Estimated by a model fitted to DFT

| Crystal | Space group | Case | Method | Result |
|---|---|---|---|---|
| sinoite (disilicon dinitride oxide) | - | hydrogen-niobium pair (Hᵢ–Nb_Si) | estimated HSE06 hybrid DFT | Eb ((Nb_Si-Hᵢ)⁺² from Nb_Si⁺¹ + Hᵢ⁺¹, positive means attraction) -0.46 eV |
| zinc blende Si₀.₅Ge₀.₅ | - | carbon-silver pair (CSi–AgGe), ordered alloy | surrogate HSE06 hybrid DFT | Eb ((Ag_Ge-C_Si)⁰ from Ag_Ge⁰ + C_Si⁰, positive means attraction) 0.62 eV |
| zinc-blende GaP | F-43m | Sn on Ga's site next to interstitial H | ML-predicted HSE06 hybrid DFT | Eb (EF at the CBM, positive means attraction) 0.76 eV |
| m-zirconia | - | fluorine-carbon pair (Fᵢ–Cᵢ) | ML-HSE06 hybrid DFT | Eb ((Cᵢ-Fᵢ)⁻¹ from Cᵢ⁰ + Fᵢ⁻¹, positive means attraction) 0.55 eV |
| wurtzite AlN | P63mc | S on N's site next to interstitial Ni | surrogate HSE06 hybrid DFT | Eb (neutral defects, positive means attraction) 0.66 eV |
| monoclinic HfO2 | P21/c | Mn on Hf's site next to Ti on Hf's site | ML-predicted HSE06 hybrid DFT | Eb ((Mn_Hf-Ti_Hf)⁻¹ from Mn_Hf⁻¹ + Ti_Hf⁰, positive means attraction) 0.21 eV |
| bixbyite indium oxide | - | oxygen-sodium pair (Oᵢ–Na_In) | estimated HSE06 hybrid DFT | Eb (EF at midgap, positive means attraction) 1.79 eV |
| molybdenite (molybdenum disulfide) | No. 194 | hafnium-fluorine pair (HfMo–FS) | ML-estimated HSE06 hybrid DFT | Eb (neutral defects, positive means attraction) 1.71 eV |
| alpha-alumina | - | cobalt-yttrium pair (Coᵢ–Y_Al) | ML-HSE06 hybrid DFT | Eb (EF at the VBM, positive means attraction) -0.1 eV |
| beta-Ga2O3 | C2/m | Ba on Ga's site next to a vacancy of Ga | ML-HSE06 hybrid DFT | Eb ((Ba_Ga-V_Ga)⁰ from Ba_Ga⁻¹ + V_Ga⁺¹, positive means attraction) 2.19 eV |
| α-quartz germanium dioxide | - | titanium-nitrogen pair (TiGe–NO) | estimated HSE06 hybrid DFT | Eb ((N_O-Ti_Ge)⁻¹ from N_O⁻¹ + Ti_Ge⁰, positive means attraction) -0.15 eV |
| silicon-I | - | complex formed by a vanadium interstitial and a monovacancy | surrogate HSE06 hybrid DFT | Eb ((V_Si-vanadiumᵢ)⁻¹ from V_Si⁻¹ + vanadiumᵢ⁰, positive means attraction) 3.01 eV |
| IGZO | No. 10 | tellurium-lanthanum pair (TeO–LaIn), ordered alloy | ML-HSE06 hybrid DFT | Eb (neutral defects, positive means attraction) 0.12 eV |
| ordered Hf₀.₅Zr₀.₅O₂ | No. 7 | tantalum-boron pair (TaZr–BHf), ordered alloy | surrogate HSE06 hybrid DFT | Eb ((B_Hf-Ta_Zr)⁻² from B_Hf⁻¹ + Ta_Zr⁻¹, positive means attraction) 0.46 eV |
| zinc-blende GaAs | F-43m | Na on Ga's site next to interstitial H | ML-estimated HSE06 hybrid DFT | Eb (EF at the VBM, positive means attraction) 0.97 eV |
| wurtzite gallium nitride | No. 186 | oxygen-indium pair (Oᵢ–In_Ga) | surrogate HSE06 hybrid DFT | Eb ((In_Ga-Oᵢ)⁻² from In_Ga⁰ + Oᵢ⁻², positive means attraction) 0.16 eV |
| low quartz (silica) | - | iron-phosphorus pair (Feᵢ–P_Si) | ML-HSE06 hybrid DFT | Eb ((P_Si-Feᵢ)⁺² from P_Si⁺¹ + Feᵢ⁺¹, positive means attraction) -1.3 eV |
| 2H-tungsten diselenide | No. 194 | iron-iron pair (FeW–FeW) | estimated HSE06 hybrid DFT | Eb ((Fe_W-Fe_W)⁻² from Fe_W⁻² + Fe_W⁰, positive means attraction) 0.16 eV |
| 4H-silicon carbide | - | nitrogen-gallium pair (Nᵢ–Ga_Si) | surrogate HSE06 hybrid DFT | Eb ((Ga_Si-Nᵢ)⁻² from Ga_Si⁻¹ + Nᵢ⁻¹, positive means attraction) -0.55 eV |
| bixbyite scandium oxide | - | lithium-vacancy pair (Liᵢ–V_O) | ML-predicted HSE06 hybrid DFT | Eb ((V_O-Liᵢ)⁻¹ from V_O⁻¹ + Liᵢ⁰, positive means attraction) 1.13 eV |
| ceria (CeO2) | - | Cu on Ce's site next to a vacancy of Ce | ML-predicted HSE06 hybrid DFT | Eb ((Cu_Ce-V_Ce)⁻² from Cu_Ce⁻¹ + V_Ce⁻¹, positive means attraction) 1.21 eV |
| wurtzite zinc oxide | No. 186 | titanium-magnesium pair (TiZn–MgZn) | ML-HSE06 hybrid DFT | Eb ((Mg_Zn-Ti_Zn)⁺² from Mg_Zn⁰ + Ti_Zn⁺², positive means attraction) 0.03 eV |
| c-boron nitride | - | vacancy-titanium pair (VB–TiB) | ML-estimated HSE06 hybrid DFT | Eb (neutral defects, positive means attraction) 4.07 eV |
| β-Si3N4 | P63/m | C on N's site next to C on Si's site | ML-predicted HSE06 hybrid DFT | Eb ((C_N-C_Si)⁻³ from C_N⁻¹ + C_Si⁻², positive means attraction) 0.03 eV |
| C | Fd-3m | interstitial C next to interstitial F | estimated HSE06 hybrid DFT | Eb ((Cᵢ-Fᵢ)⁰ from Cᵢ⁺¹ + Fᵢ⁻¹, positive means attraction) 2.85 eV |
| germanium-I | - | beryllium-bismuth pair (Beᵢ–Bi_Ge) | estimated HSE06 hybrid DFT | Eb (EF at the CBM, positive means attraction) 0.44 eV |
| zinc-blende AlAs | F-43m | I on As's site next to Sb on Al's site | ML-estimated HSE06 hybrid DFT | Eb ((I_As-Sb_Al)⁺⁴ from I_As⁺² + Sb_Al⁺², positive means attraction) -1.75 eV |
| cubic yttrium oxide | - | oxygen-gallium pair (Oᵢ–Ga_Y) | surrogate HSE06 hybrid DFT | Eb ((Ga_Y-Oᵢ)⁺¹ from Ga_Y⁰ + Oᵢ⁺¹, positive means attraction) 0.71 eV |
| 2H-WS2 | P63/mmc | Mn on W's site next to Na on W's site | ML-estimated HSE06 hybrid DFT | Eb (neutral defects, positive means attraction) 1.42 eV |
| rutile titanium dioxide | No. 136 | nickel-hydrogen pair (Niᵢ–Hᵢ) | ML-HSE06 hybrid DFT | Eb (EF at midgap, positive means attraction) 0.05 eV |
| tetragonal tin monoxide | - | gallium-silver pair (GaSn–AgSn) | ML-estimated HSE06 hybrid DFT | Eb (neutral defects, positive means attraction) 0.39 eV |
| sphalerite zinc selenide | - | titanium-silicon pair (TiZn–SiZn) | surrogate HSE06 hybrid DFT | Eb (neutral defects, positive means attraction) 0.27 eV |